{"formula": "KNaBi4O7", "sg": "P-3", "case": "(0001) surface, from the bulk band edges", "xc": "ML-HSE06", "ionization potential [eV]": 4.88}
{"formula": "(10-14)-oriented rhombohedral CsCaTe9As7 surface", "sg": "R3m", "case": "from the bulk band edges", "xc": "ML-HSE06", "ionization potential [eV]": 4.96}
{"formula": "(01-12)-oriented rhombohedral SrMgTa2O7 surface", "sg": "R-3m", "case": "from the bulk band edges", "xc": "ML-HSE06", "ionization potential [eV]": 7.53}
{"formula": "(010)-oriented orthorhombic Ba2HfO4 surface", "sg": "Cmce", "case": "from the bulk band edges", "xc": "ML-r2SCAN", "ionization potential [eV]": 3.82}
{"formula": "orthorhombic SrI2 (strontium iodide)", "sg": "Pnma", "case": "(100) facet, from the bulk band edges", "xc": "ML-r2SCAN", "ionization potential [eV]": 6.84}
{"formula": "(011)-oriented monazite-type neodymium arsenate surface", "case": "from the bulk band edges", "xc": "ML-r2SCAN+rVV10", "remark": "4f levels left out", "ionization potential [eV]": 7.87}
{"formula": "(10-1)-oriented monoclinic Ca2Sb2Se5 surface", "sg": "P21/c", "case": "from the bulk band edges", "xc": "ML-r2SCAN+rVV10", "ionization potential [eV]": 4.74}
{"formula": "(10-10)-oriented hexagonal Nd3ZrGaS7 surface", "sg": "P63", "case": "from the bulk band edges", "xc": "ML-r2SCAN", "remark": "4f levels left out", "ionization potential [eV]": 4.41}
{"formula": "Ta4V2BiO15F3", "sg": "Cmmm", "case": "(100) surface, from the bulk band edges", "xc": "ML-HSE06", "ionization potential [eV]": 8.76}
{"formula": "Sc2S3", "sg": "C2/m", "case": "(001) surface, from the bulk band edges", "xc": "ML-r2SCAN", "ionization potential [eV]": 5.57}
{"formula": "(01-12)-oriented rhombohedral Pr2(SO4)3 surface", "sg": "R-3c", "case": "from the bulk band edges", "xc": "ML-HSE06", "remark": "4f levels left out", "ionization potential [eV]": 8.95}
{"formula": "C11H9N5S", "sg": "P-1", "case": "(001) surface, from the bulk band edges", "xc": "ML-r2SCAN+rVV10", "ionization potential [eV]": 5.55}
{"formula": "(21-31)-oriented rhombohedral Li7Ti12NbO30 surface", "sg": "R3", "case": "from the bulk band edges", "xc": "ML-HSE06", "ionization potential [eV]": 8.03}
{"formula": "(110)-oriented orthorhombic Ra3Mg4O7 surface", "sg": "Immm", "case": "from the bulk band edges", "xc": "ML-r2SCAN", "ionization potential [eV]": 3.58}
{"formula": "VI2", "sg": "P-3m1", "case": "(01-11) surface, from the bulk band edges", "xc": "ML-HSE06", "ionization potential [eV]": 6.20}
{"formula": "cubic BeSe (beryllium selenide)", "sg": "Fm-3m", "case": "(210) facet, from the bulk band edges", "xc": "ML-HSE06", "ionization potential [eV]": 5.81}